About these data: all values are estimated by a machine-learned model of the named method and are neither calculated nor measured. Some random noise has been added.

The segregation energy (minimum dopant energy over interface sites minus its energy within the semiconductor) for scandium at an interstitial site at the Si(001) face beneath a layer of a-Zr₀.₇La₀.₃O₁.₈₅ (remark: an idealized interface; a learned potential made the glass), according to ML-r²SCAN, is -3.23 eV.
The relaxed separation work (lower of the values for leaving the impurity on the film or on the substrate) obtained with ML-r²SCAN for the Ce(111)/C54-structured TiSi₂(111) stack with a sheet density of 3.7e14 magnesium atoms per cm² between the layers (remark: not checked against measurements) is 2.1 J/m^2.
Within the ML-HSE approximation, the pairing energy (isolated defects minus complex) for neutral defects for an Ag atom occupying an Y lattice site neighboring Zn at an interstitial site in cubic yttrium sesquioxide (Ia-3) takes the value about 6.8 eV.
The ML-HSE result for the binding energy (positive if they attract) (between neutral defects) of a Clᵢ-Liᵢ pair in wurtzite ZnO is 2.4 eV.
